Rough figures, taken from calculations and perturbed at random.

Approximate HSE06 predicts the transition level ε(-/2-) measured from the VBM for beryllium substituting for aluminum paired with carbon substituting for nitrogen in w-AlN to be about 2.9 eV.
Applied to La on Hf's site next to Y on Hf's site in HfZrO4 (Pc, an ordered alloy) (remark: the host may rearrange around La_Hf–Y_Hf(+2); the host may rearrange around La_Hf(+1); the host may rearrange around Y_Hf(+1)), approximate PBE0 gives the complex binding energy (La_Hf⁺ + Y_Hf⁺ ⇌ (La_Hf–Y_Hf)²⁺, positive means attraction) as about 1.01 eV.
Q: What is the approximate r²SCAN lowest energy found relative to the nearest-neighbour configuration for defects 3.65 Å apart in charge state 0 for calcium substituting for gallium paired with chlorine substituting for oxygen in β-Ga2O3 (No. 12)? A: 0.1 eV.
Using approximate r²SCAN+rVV10 with HSE06 band edges, we find that the valence band offset ΔE_v (positive if lower in the top layer) for the SnSe/PbI2 vdW heterojunction (remark: this method failed a lab check: barrier for holes) is about -2.5 eV.
Note that the approximate r²SCAN mean segregation energy ΔE_seg per point defect for the W Σ5(310) GB with interstitial C (site 1) and interstitial H (site 2) in a 2× supercell is -1.9 eV.
The approximate r²SCAN result for the mean segregation energy ΔE_seg per point defect of the Σ = 11 (332) boundary in molybdenum with O and S co-segregated to the large-volume and small-volume substitutional sites respectively is -1.43 eV.
